Estimates from a network trained on simulations for known or invented materials (not first-principles results):

When HfPt2Ir2 in I4/mmm, No. 139 is calculated with ML-r²SCAN, the absorption of a small sphere in water (400 to 700 nm) is 10.6 μm²/μm³. When ThRh2In2 in I4/mmm, No. 139 is calculated with ML-r²SCAN, the absorption of a small sphere in water (400 to 700 nm) is 16.5 μm²/μm³. We ran ML-r²SCAN on LaNi2Mg9 in I4_1/amd, No. 141 and found that its absorption of a small sphere in water (400 to 700 nm) is 16.5 μm²/μm³. We ran ML-r²SCAN on CaHf2Zr3N6 in C2/m and found that its absorption of a small sphere in water (400 to 700 nm) is 50.3 μm²/μm³.